ML estimates for real and hypothetical materials (not first-principles results):

MgRuGe (space group P-1) was studied in ML-r2SCAN meta-GGA, where its plasma frequency equals 1.92 eV.